ML estimates for materials that may not exist.

According to ML-r²SCAN with HSE06 band edges, AlN(0001) contacted by RhGe (remark: this method failed a lab check) has an n-type SBH of 2.58 eV.

At the ML-r²SCAN with HSE06 band edges level, Si(001) contacted by BaSi6, with Ca segregated at the interface (remark: this method failed a lab check) shows an n-type SBH of 0.35 eV.

At the ML-r²SCAN with HSE06 band edges level, InGaP2(001) contacted by WIr (remark: this method failed a lab check) shows an n-type SBH of 0.81 eV.

At the ML-r²SCAN with HSE06 band edges level, ZrMo2 on α-Ga2O3(0001) (remark: this method failed a lab check) shows an n-type SBH of 0.24 eV.

According to ML-r²SCAN with HSE06 band edges, GaN(10-10) contacted by ZrPt3 (remark: this method failed a lab check) has an n-type SBH of 1.10 eV.

According to ML-r²SCAN with HSE06 band edges, Si(001) contacted by Y2In, with Te segregated at the interface (remark: this method failed a lab check) has an n-type SBH of 0.15 eV.

According to ML-r²SCAN with HSE06 band edges, β-Ga2O3(010) contacted by Ti3Pt5 (remark: this method failed a lab check) has an n-type SBH of 0.29 eV.

At the ML-r²SCAN with HSE06 band edges level, ZnTe(001) contacted by RhPb (remark: this method failed a lab check) shows an n-type SBH of 1.34 eV.

At the ML-r²SCAN with HSE06 band edges level, Ga2AsP(001) contacted by Ti2Cu3 (remark: this method failed a lab check) shows an n-type SBH of 0.93 eV.

At the ML-r²SCAN with HSE06 band edges level, AuPb2 on BeTe(110) (remark: this method failed a lab check) shows an n-type SBH of 1.80 eV.

According to ML-r²SCAN with HSE06 band edges, AgZn on GaP(001) (remark: this method failed a lab check) has an n-type SBH of 1.39 eV.

According to ML-r²SCAN with HSE06 band edges, F-terminated diamond(001) contacted by ZrMo2 (remark: this method failed a lab check) has an n-type SBH of 0.54 eV.

At the ML-r²SCAN with HSE06 band edges level, 6H-SiC(000-1) contacted by ErZn12 (remark: this method failed a lab check; 4f levels left out) shows an n-type SBH of 2.41 eV.

According to ML-r²SCAN with HSE06 band edges, YB2 on Ga2AsP(110) (remark: this method failed a lab check) has an n-type SBH of 1.01 eV.

According to ML-r²SCAN with HSE06 band edges, ZrNi2Si2 on AlGaSb2(001) (remark: this method failed a lab check) has an n-type SBH of 0.58 eV.

According to ML-r²SCAN with HSE06 band edges, Y3Ge5 on O-terminated diamond(110) (remark: this method failed a lab check) has an n-type SBH of 3.45 eV.

According to ML-r²SCAN with HSE06 band edges, H-terminated diamond(001) contacted by Cr3Ge (remark: this method failed a lab check) has an n-type SBH of 4.91 eV.

According to ML-r²SCAN with HSE06 band edges, AlN(10-10) contacted by ScAs (remark: this method failed a lab check) has an n-type SBH of 2.54 eV.

According to ML-r²SCAN with HSE06 band edges, CdS(0001) contacted by PdCu3 (remark: this method failed a lab check) has an n-type SBH of 0.37 eV.

According to ML-r²SCAN with HSE06 band edges, NbNi3 on Ge(111) (remark: this method failed a lab check) has an n-type SBH of 0.57 eV.

At the ML-r²SCAN with HSE06 band edges level, Pd5B2 on AlGaN2(000-1) (remark: this method failed a lab check) shows an n-type SBH of 1.99 eV.

At the ML-r²SCAN with HSE06 band edges level, Si(001) contacted by ScB12, with Al segregated at the interface (remark: this method failed a lab check) shows an n-type SBH of 0.38 eV.

At the ML-r²SCAN with HSE06 band edges level, InGaAs2(001) contacted by YPt3 (remark: this method failed a lab check) shows an n-type SBH of -0.09 eV.

At the ML-r²SCAN with HSE06 band edges level, ZrAg on Ge(111) (remark: this method failed a lab check) shows an n-type SBH of 0.47 eV.

At the ML-r²SCAN with HSE06 band edges level, Si(001) contacted by PtSn, with S segregated at the interface (remark: this method failed a lab check) shows an n-type SBH of 0.55 eV.

According to ML-r²SCAN with HSE06 band edges, ZrPt3 on SiGe(001) (remark: this method failed a lab check) has an n-type SBH of 0.70 eV.

According to ML-r²SCAN with HSE06 band edges, F-terminated diamond(001) contacted by In (remark: this method failed a lab check) has an n-type SBH of 1.14 eV.

At the ML-r²SCAN with HSE06 band edges level, ZnSe(001) contacted by Ru2B3 (remark: this method failed a lab check) shows an n-type SBH of 1.08 eV.

At the ML-r²SCAN with HSE06 band edges level, InAlAs2(001) contacted by Pd3Sn (remark: this method failed a lab check) shows an n-type SBH of 0.62 eV.

According to ML-r²SCAN with HSE06 band edges, VIr on AlGaN2(000-1) (remark: this method failed a lab check) has an n-type SBH of 1.55 eV.

According to ML-r²SCAN with HSE06 band edges, ZnSe(110) contacted by PdGa (remark: this method failed a lab check) has an n-type SBH of 1.07 eV.

At the ML-r²SCAN with HSE06 band edges level, InAlAs2(001) contacted by RhSn2 (remark: this method failed a lab check) shows an n-type SBH of 0.61 eV.